Surrogate-model predictions

| Compound | Theory | Remark | Result |
|---|---|---|---|
| Pm-3m PaIr3(111) on R-3m PtCoO2(0001) | ML-estimated r2SCAN+rVV10 | - | work of interfacial separation 5.9 J/m² |
| I-42d CuInSe2(110) on Fdd2 Au2O3(110) | ML-estimated r2SCAN+rVV10 | - | work of interfacial separation 2.1 J/m² |
| Sr (10-10)/Li3P (10-10) junction | ML-estimated r2SCAN+rVV10 | this method failed a lab check: work of separation | work of interfacial separation 0.6 J/m² |
| ZrRu (110)/ThGe (100) junction | ML-estimated r2SCAN+rVV10 | - | work of interfacial separation 2.9 J/m² |
| LaZn (110)/LaCuO3 (11-20) junction | ML-estimated r2SCAN+rVV10 | - | work of interfacial separation 5.5 J/m² |
| P21212 Pd7Se4(010) on Fm-3m Rb2TeCl6(110) | ML-estimated r2SCAN+rVV10 | this method failed a lab check: work of separation | work of interfacial separation 0.4 J/m² |
| YIr2 (111)/Pr2O2S (0001) junction | ML-estimated r2SCAN+rVV10 | this method failed a lab check: work of separation | work of interfacial separation 1.6 J/m² |
| Dy2O3 (110)/Cu3TaS4 (110) junction | ML-estimated r2SCAN+rVV10 | - | work of interfacial separation 1 J/m² |
| I-42m Cu2CdGeTe4(110) on P-3m1 Li2CeP2(0001) | ML-estimated r2SCAN+rVV10 | - | work of interfacial separation 0.6 J/m² |
| Ru(0001) on TiN(001) (rock salt structure) | ML-estimated r2SCAN+rVV10 | this method has passed no lab check, and failed one on pairs that react | work of separation (WoS) 2.8 J/m² |
| RbN3 (100)/YNiSb (110) junction | ML-estimated r2SCAN+rVV10 | - | work of interfacial separation 1.1 J/m² |
| Sr2Si (100)/Sr2Ge (100) junction | ML-estimated r2SCAN+rVV10 | - | work of interfacial separation 1.2 J/m² |
| Fd-3m LaMg2(111) on Pnma MoGe2(001) | ML-estimated r2SCAN+rVV10 | - | work of interfacial separation 2.8 J/m² |
| Fm-3m PbSe(100) on P4/nmm NdOCl(001) | ML-estimated r2SCAN+rVV10 | - | work of interfacial separation 0.3 J/m² |
| CoB (001)/CeO2 (111) junction | ML-estimated r2SCAN+rVV10 | this method failed a lab check: work of separation | work of interfacial separation 1.8 J/m² |
| LuMg (110)/TiSi (110) junction | ML-estimated r2SCAN+rVV10 | - | work of interfacial separation 2.8 J/m² |
| ErMg (100)/Sr3BiN (100) junction | ML-estimated r2SCAN+rVV10 | this method failed a lab check: work of separation | work of interfacial separation 1.3 J/m² |
| ZrSi (111)/LaOBr (001) junction | ML-estimated r2SCAN+rVV10 | this method failed a lab check: work of separation | work of interfacial separation 0.5 J/m² |
| I41/amd YSi2(001) on Ibam SiS2(010) | ML-estimated r2SCAN+rVV10 | this method failed a lab check: work of separation | work of interfacial separation 0.3 J/m² |
| RuO2 (110)/BiOI (001) junction | ML-estimated r2SCAN+rVV10 | this method failed a lab check: work of separation | work of interfacial separation 0.4 J/m² |
| Hf5Te4 (110)/ErSb (100) junction | ML-estimated r2SCAN+rVV10 | - | work of interfacial separation 0.8 J/m² |
| Ru2B3 (10-12)/Mo2GaC (10-10) junction | ML-estimated r2SCAN+rVV10 | - | work of interfacial separation 4.3 J/m² |
| Pm-3n V3Sb(111) on Pm-3m Ti3InN(111) | ML-estimated r2SCAN+rVV10 | - | work of interfacial separation 3.6 J/m² |
| Cu (111)/ZrTe (10-10) junction | ML-estimated r2SCAN+rVV10 | - | work of interfacial separation 1.2 J/m² |